* MnMoBe4 in F-43m: ML-r2SCAN meta-GGA formation energy -0.23 eV per atom
* ScGa3N4 in Cm, Cr on Sc's site: ML-HSE06 hybrid DFT (remark: further charges may be stable) transition level above valence band (+1/0) 2.32 eV